Au<sub>4</sub>Si [R3m] was studied in ML-r²SCAN, where its predicted band-gap energy equals 0.00 eV.
amorphous Fe55Nb15Si18P12 was studied in ML-r²SCAN (remark: a learned potential made the glass), where its per-atom formation energy equals -0.21 eV per atom.